Formula; Functional; Remark; ΔE_form [eV/atom]
SiAlOxNy glass (Si:Al = 81:19, O:N = 81:19); ML-r2SCAN; a learned potential made the glass; -2.52
SiYAlOxNy glass (Si:Y:Al = 71:20:9, O:N = 66:34); ML-r2SCAN; a learned potential made the glass; -2.40
Ge0.08Te0.83S0.09 glass; ML-r2SCAN+D3; a learned potential made the glass; 0.08
S0.7Si0.3 glass; ML-r2SCAN+D3; a learned potential made the glass; -0.59
Si0.2Sb0.11Se0.69 glass; ML-r2SCAN+D3; a learned potential made the glass; -0.29
SiInTiOxNy glass (Si:In:Ti = 70:20:10, O:N = 75:25); ML-r2SCAN; a learned potential made the glass; -2.30
SiTiOxNy glass (Si:Ti = 64:36, O:N = 63:37); ML-r2SCAN; a learned potential made the glass; -2.18
SiLaOxNy glass (Si:La = 57:43, O:N = 80:20); ML-r2SCAN; a learned potential made the glass; -2.90
TeTiOxNy glass (Te:Ti = 95:5, O:N = 72:28); ML-r2SCAN; a learned potential made the glass; -1.16
amorphous Si54Sc34Al7Y5 oxide; ML-r2SCAN; a learned potential made the glass; -3.21
amorphous Ga64Ti36 oxide; ML-r2SCAN; a learned potential made the glass; -2.54
Ga0.1Se0.76S0.14 glass; ML-r2SCAN+D3; a learned potential made the glass; -0.07